Na4SrAl4Co4 (#123) was studied in ML-r2SCAN meta-GGA, where its plasma frequency equals 2.67 eV.

Within ML-r2SCAN meta-GGA, ZrScAl5Ga5B4 (#139) is found to have a plasma frequency of 4.56 eV.

Within ML-r2SCAN meta-GGA, Sm2PuTa6Ni6Ru3 (C2/m) is found to have a plasma frequency of 2.02 eV.

Sc3Sn3PtRh2Au14 (Amm2) was studied in ML-r2SCAN meta-GGA, where its plasma frequency equals 3.57 eV.

Within ML-r2SCAN meta-GGA, Co2Sc (#62) is found to have a plasma frequency of 2.86 eV.

Within ML-r2SCAN meta-GGA, Ti3GaB2 (P63/mmc) is found to have a plasma frequency of 3.78 eV.

Ti8C3N (R-3m) was studied in ML-r2SCAN meta-GGA, where its plasma frequency equals 2.97 eV.

Ba4PuTiH11 (#164) was studied in ML-r2SCAN meta-GGA, where its plasma frequency equals 0.45 eV.